Approximate values from a learned model for known or invented materials (not first-principles results)

a bilayer of TaRhTe₄ was studied in ML-r2SCAN+rVV10 (remark: this method failed a lab check), where its W_sep equals 0.36 J m⁻².

bilayer Nb2SnSe6 was studied in ML-r2SCAN+rVV10 (remark: this method failed a lab check), where its W_sep equals 0.33 J m⁻².

Within ML-r2SCAN+rVV10, a bilayer of HgCdAsCl (remark: this method failed a lab check) is found to have a W_sep of 0.37 J m⁻².

Within ML-r2SCAN+rVV10, bilayer LuTe2 (remark: this method failed a lab check) is found to have a W_sep of 0.34 J m⁻².

bilayer Pb2Bi2O5 was studied in ML-r2SCAN+rVV10 (remark: this method failed a lab check), where its W_sep equals 0.37 J m⁻².

Within ML-r2SCAN+rVV10, bilayer ZnIn2Te4 (remark: this method failed a lab check) is found to have a W_sep of 0.28 J m⁻².

Within ML-r2SCAN+rVV10, a bilayer of InGeSe₃ (remark: this method failed a lab check) is found to have a W_sep of 0.26 J m⁻².

Within ML-r2SCAN+rVV10, a bilayer of AcScS₄ (remark: this method failed a lab check) is found to have a W_sep of 0.36 J m⁻².

bilayer RhTeCl was studied in ML-r2SCAN+rVV10 (remark: this method failed a lab check), where its W_sep equals 0.29 J m⁻².

a bilayer of PbLa₂Se₂S₂ was studied in ML-r2SCAN+rVV10 (remark: this method failed a lab check), where its W_sep equals 0.34 J m⁻².

Within ML-r2SCAN+rVV10, a bilayer of HgAl₂S₄ (remark: this method failed a lab check) is found to have a W_sep of 0.36 J m⁻².

a bilayer of BiCl₃ was studied in ML-r2SCAN+rVV10 (remark: this method failed a lab check), where its W_sep equals 0.19 J m⁻².